Estimates for ideal, clean interfaces

Crystal	Theory	Remark	Work per unit area to separate the interface into two free surfaces [J/m²]
TaSi2(0001)/WN(0001) stack	ML-predicted r²SCAN+rVV10	-	6.13
Pnma FeB(210) on R-3m NaErS2(10-14)	ML-predicted r²SCAN+rVV10	this method failed a lab check: work of separation	1.19
HfSi2(001)/ZrH2(101) stack	ML-predicted r²SCAN+rVV10	-	2.22
YSi(111)/Zr3Te(110) stack	ML-predicted r²SCAN+rVV10	-	2.96
Fm-3m Pt(100) on P42/mnm GeO2(100)	ML-predicted r²SCAN+rVV10	this method failed a lab check: work of separation	0.82
Nb5Te4(100)/ZrW2(110) stack	ML-predicted r²SCAN+rVV10	-	2.07
Im-3m Na(100) on Fd-3m YNi2(111)	ML-predicted r²SCAN+rVV10	-	1.23
Lu(10-10)/Ag2BaGeS4(100) stack	ML-predicted r²SCAN+rVV10	this method failed a lab check: work of separation	2.73
TiN(100)/BaBiO3(010) stack	ML-predicted r²SCAN+rVV10	this method failed a lab check: work of separation	2.9
PaIr3(100)/InAs(110) stack	ML-predicted r²SCAN+rVV10	this method failed a lab check: work of separation	2.95
Im-3m Li(110) on Pna21 ZnSiN2(010)	ML-predicted r²SCAN+rVV10	this method failed a lab check: work of separation	1.81
InGaP2(100) [zincblende (110)]/ZnSe(110) stack	ML-predicted r²SCAN+rVV10	-	1.44